Estimated by a model fitted to DFT

Fm-3m KI(100) on R-3c ZnCO3(10-14) by surrogate r²SCAN+rVV10 → work of separation (WoS) 0.28 J/m²
hexagonal niobium nitride (10-11) deposited on orthorhombic YGe3 (010) by surrogate r²SCAN+rVV10 → work of separation (WoS) 3.36 J/m²
β-Mo2N (101) deposited on hexagonal SrPd5 (10-10) by surrogate r²SCAN+rVV10 → work of separation (WoS) 4.64 J/m²
cubic FeNi3 (111) deposited on wurtzite copper(I) iodide (0001)B by surrogate r²SCAN+rVV10 (remark: this method failed a lab check: work of separation) → work of separation (WoS) 1.43 J/m²
hexagonal scandium diboride (10-11) deposited on perovskite gadolinium orthogallate (100) by surrogate r²SCAN+rVV10 (remark: this method failed a lab check: work of separation) → work of separation (WoS) 2.11 J/m²
interface between beryllium (0001) and barium fluoride (110) (fluorite structure) by surrogate r²SCAN+rVV10 (remark: this method failed a lab check: a work of adhesion's change between two substrates) → interfacial cleavage energy 0.28 J/m²
P6/mmm TaB2(10-12) on Pa-3 MgSe2(110) by surrogate r²SCAN+rVV10 (remark: this method failed a lab check: work of separation) → work of separation (WoS) 2.97 J/m²
Imm2 Cu2GeTe3(010) on P63/mmc MoTe2(0001) by surrogate r²SCAN+rVV10 (remark: this method failed a lab check: work of separation) → work of separation (WoS) 0.26 J/m²
monoclinic Ni3Sn4 (001) deposited on orthorhombic chrome carbide (100) by surrogate r²SCAN+rVV10 → work of separation (WoS) 3.42 J/m²
monoclinic Ir4Si5 (001) deposited on monoclinic Ba2ZnO3 (001) by surrogate r²SCAN+rVV10 (remark: this method failed a lab check: work of separation) → work of separation (WoS) 1.92 J/m²
rhombohedral nickel subsulfide (01-12) deposited on tetragonal digallium pentatelluride (121) by surrogate r²SCAN+rVV10 (remark: this method failed a lab check: work of separation) → work of separation (WoS) 1.27 J/m²
fcc gold (110) deposited on pyrochlore gadolinium stannate (110) by surrogate r²SCAN+rVV10 (remark: this method failed a lab check: work of separation) → work of separation (WoS) 0.84 J/m²
monoclinic Pt3Si (110) deposited on α-Ti3AlC2 (0001) by surrogate r²SCAN+rVV10 → work of separation (WoS) 5.57 J/m²
L12 trinickel silicide (100) deposited on perovskite calcium stannate (010) by surrogate r²SCAN+rVV10 (remark: this method failed a lab check: work of separation) → work of separation (WoS) 2.47 J/m²
rhombohedral Ti5Al2C3 (0001) deposited on hexagonal cadmium sulfide (10-10) by surrogate r²SCAN+rVV10 (remark: this method failed a lab check: work of separation) → work of separation (WoS) 2.48 J/m²
P-3m1 La2O3(0001) on 4H SiC(0001)B by surrogate r²SCAN+rVV10 → work of separation (WoS) 1.97 J/m²
cubic niobium-tin (100) deposited on tetragonal TiGa3 (001) by surrogate r²SCAN+rVV10 → work of separation (WoS) 3.37 J/m²
Im-3m Nb(110) on Pm-3m Cu3Au(111) by surrogate r²SCAN+rVV10 → work of separation (WoS) 3.71 J/m²
P63/mmc Ru(0001) on Fd-3m Si(111) by surrogate r²SCAN+rVV10 (remark: this method failed a lab check: work of separation) → work of separation (WoS) 4.28 J/m²
Fd-3m LuRh2(111) on Fd-3m YNi2(111) by surrogate r²SCAN+rVV10 → work of separation (WoS) 4.81 J/m²
orthorhombic dicobalt silicide (001) deposited on hexagonal vanadium diboride (10-12) by surrogate r²SCAN+rVV10 → work of separation (WoS) 4.13 J/m²
rhombohedral alumina (01-12) deposited on orthorhombic Ag2BaSnS4 (001) by surrogate r²SCAN+rVV10 → work of separation (WoS) 0.71 J/m²
interface between molybdenum (110) and silicon carbide (10−10) (4H structure) by surrogate r²SCAN+rVV10 (remark: this method failed its lab check) → interfacial cleavage energy 3.85 J/m²
Pm-3m ScPt3(100) on P42/mnm ZnF2(110) by surrogate r²SCAN+rVV10 (remark: this method failed a lab check: work of separation) → work of separation (WoS) 1.42 J/m²